Formula, Functional, Remark, Result
trigonal AlPO₄(0001)/tetragonal MgF₂(101) heterostructure, ML-r2SCAN+rVV10 with HSE06 band edges, -, VBO (AlPO₄ − MgF₂) 1.54 eV
cubic GaP(100)/orthorhombic MgB₇(001) heterostructure, ML-r2SCAN+rVV10 with HSE06 band edges, -, VBO (GaP − MgB₇) 0.34 eV
rhombohedral RbSmSe₂(11-20)/B1 MgO(100) heterostructure, ML-r2SCAN+rVV10 with HSE06 band edges, 4f levels left out, VBO (RbSmSe₂ − MgO) 1.76 eV
R-3m NaHoS2(10-14) on F-43m ScAuSn(110), ML-r2SCAN+rVV10 with HSE06 band edges, 4f levels left out, VBO (NaHoS₂ − ScAuSn) -2.72 eV